Learned estimates of DFT results for real and hypothetical materials.

Compound  Method  Remark  Mass per unit volume [g/cm^3]
54.8PbO-26.2TeO2-9.5Ga2O3-9.5Bi2O3 glass (mol%)  ML-r2SCAN+rVV10  a learned potential made the glass  7.28
amorphous La52N48 oxide  ML-r2SCAN+rVV10  a learned potential made the glass  5.28
amorphous As20Te80  ML-r2SCAN+rVV10  a learned potential made the glass  5.58
Zr19Te81 glass  ML-r2SCAN+rVV10  a learned potential made the glass  5.51
46Al2O3-33B2O3-21La2O3 glass (mol%)  ML-r2SCAN+rVV10  a learned potential made the glass  3.74
29B2O3-46.5SiO2-24.5GeO2 glass (mol%)  ML-r2SCAN+rVV10  a learned potential made the glass  2.36
amorphous Bi oxynitride with 64% N  ML-r2SCAN+rVV10  a learned potential made the glass  7.85
Hf0.96Si0.04O1.505N0.33 glass  ML-r2SCAN+rVV10  a learned potential made the glass  9.50
amorphous Fe47Hf46Si7 oxide  ML-r2SCAN+rVV10  a learned potential made the glass  7.28
amorphous Fe43Bi30Si27 oxide  ML-r2SCAN+rVV10  a learned potential made the glass  5.76
Ag52S34Se14 glass  ML-r2SCAN+rVV10  a learned potential made the glass  6.40
amorphous Si75Nb18Y7 oxide  ML-r2SCAN+rVV10  a learned potential made the glass  2.80
61.1SiO2-22.2B2O3-16.7Ta2O5 glass (mol%)  ML-r2SCAN+rVV10  a learned potential made the glass  3.56
amorphous Zn46Sn40Ba14 oxide  ML-r2SCAN+rVV10  a learned potential made the glass  6.04
amorphous As41In7Se52  ML-r2SCAN+rVV10  a learned potential made the glass  4.67
39.9Ga2O3-60.1HfO2 glass (mol%)  ML-r2SCAN+rVV10  a learned potential made the glass  7.20
54.1SiO2-17.6La2O3-28.2ZrO2 glass (mol%)  ML-r2SCAN+rVV10  a learned potential made the glass  4.45
Co41P22Zr26B11 glass  ML-DFT-r2SCAN  a learned potential made the glass  6.95
amorphous Sr7S52Te41  ML-r2SCAN+rVV10  a learned potential made the glass  4.21
81.5HfO2-12.7SrO-5.8Al2O3 glass (mol%)  ML-r2SCAN+rVV10  a learned potential made the glass  8.28
amorphous Co64Hf28Y8  ML-DFT-r2SCAN  a learned potential made the glass  10.52
74SiO2-26TiO2 glass (mol%)  ML-r2SCAN+rVV10  a learned potential made the glass  2.47
Zr35Ti65 glass  ML-DFT-r2SCAN  a learned potential made the glass  5.39
Ni56Cu20B21Al3 glass  ML-DFT-r2SCAN  a learned potential made the glass  8.17